Within ML-r2SCAN+U, Ta2CuZn2O8 (C2/c) (remark: without LO-TO splitting) is found to have a highest phonon wavenumber at q = 0 (without LO–TO splitting) of 830 1/cm.